Calculated results with some random noise added

Task: estimate the approximate HSE06 result for a complex of a B atom occupying a C site and an extra, interstitial C atom in 4H-SiC (remark: B_C–C_i(+1) has rearranged away from the named sites).
Answer: binding energy of the complex formed via B_C(-1) + C_i(+2) → B_C–C_i(+1) 3.56 eV